Predictions of a model fitted to DFT for known or invented materials (not simulated directly)

The point defect K_Ba in BaGe2PbO6 [P-1, No. 2] was studied in ML-r2SCAN with HSE06 band edges (remark: further charges may be stable), where its transition level above valence band (0/-1) equals 1.12 eV.
Within ML-DFT-r2SCAN, In2Ag5La [Cm, No. 8] is found to have a predicted band gap of 0.00 eV.
Within ML-DFT-r2SCAN, Zn3Ni13 [P2_12_12_1, No. 19] is found to have a bulk modulus of 197 GPa.
the interface between Pt (111) and W2C (111) was studied in ML-r2SCAN+rVV10 (remark: this method failed a lab check), where its work of separation equals 4.24 J/m².
Hf2SrO5 [Amm2, No. 38] was studied in ML-GW (G0W0 from r2SCAN), where its predicted band gap equals 5.93 eV.
Within ML-DFT-PBEsol, a Ti8Cl2N5(110) slab [Immm, No. 71] is found to have a surface energy of 1.16 J/m2.
Within ML-DFT-HSE06, the point defect H_i in Mn6Mg3CaO16 [P6_3/m, No. 176] (remark: further charges may be stable) is found to have a transition level above valence band (+1/0) of 2.63 eV.
Within ML-r2SCAN with HSE06 band edges, Ga on Ca's site in CaGa2Bi2P4Se [P1] (remark: further charges may be stable) is found to have a transition level above valence band (+1/0) of 0.69 eV.
The point defect Ni_Li in Ta7Ca2Li10Sb3O32 [P1, No. 1] (at the defect's most favorable μ limit) was studied in ML-r2SCAN with HSE06 band edges (remark: further charges may be stable), where its formation energy with Fermi level in mid gap equals 0.03 eV.
SrLi4CO6 [Fdd2] was studied in ML-DFT-HSE06, where its static permittivity equals 8.8.
Within ML-HSE06 on a learned potential's paths, Sr vacancy migration in In2CrAlSr4O10 [P-1, No. 2] (ion charge: 2, path: the easiest) is found to have a migration barrier of 2.23 eV.
P6/mmm TiB2 (0001) with a C2/m As2Te3 (201) overlayer was studied in ML-r2SCAN+rVV10 (remark: this method failed a lab check), where its work of separation equals 3.14 J/m².
TiTm2O5 [Pnma, No. 62] (for T = 300 K) was studied in ML-DFT-r2SCAN, where its isotopically pure lattice thermal conductivity equals 7.8 W/(m K).
ordered CuGaTe1.5S0.5 [C2, No. 5] was studied in ML-HSEsol, where its static permittivity equals 11.4.
Within ML-r2SCAN+rVV10 with HSE06 band edges, P6_3/mmc MoSe2 (0001)/Fm-3m K2S (111) is found to have a valence offset (film less substrate) of -0.43 eV.
Within ML-r2SCAN+rVV10, K2Sr3Br8 [C2/m] (remark: without LO-TO splitting) is found to have a top optical phonon of 167 cm-1.
glassy Al0.54Y0.31Hf0.15O1.575 was studied in ML-r2SCAN+rVV10 (remark: a learned potential made the glass), where its density equals 4.98 g/cm³.
a Nb2Ba2O7(010) slab [P-1, No. 2] was studied in ML-DFT-r2SCAN, where its ionization energy equals 6.87 eV.
a Bi2Ni2Hf2KSb(10-10) slab [P3m1, No. 156] was studied in ML-DFT-r2SCAN, where its surface energy equals 0.90 J/m2.
Al5Bi3O12 [Ia-3d, No. 230] was studied in ML-r2SCAN, quasi-harmonic to first order, where its mean linear thermal expansion at 300 K by r2SCAN equals 10.4 10⁻⁶/K.
glassy Si0.64Y0.22Ta0.14O1.96 was studied in ML-DFT-HSE06 (remark: a learned potential made the glass), where its predicted gap with tail states equals 5.37 eV.
V2IrN5 [Cc, No. 9] was studied in ML-r2SCAN+U+rVV10, where its predicted band gap equals 0.00 eV.
Imm2 Cu2SnTe3(010) on Pm-3n Cr3Si(100) was studied in ML-r2SCAN+rVV10 (remark: this method failed a lab check), where its work of separation equals 2.22 J/m².
The point defect Hf_Be in zinc blende beryllium telluride was studied in ML-r2SCAN+rVV10 with HSE06 band edges (remark: further charges may be stable), where its transition level above valence band (+1/0) equals 1.58 eV.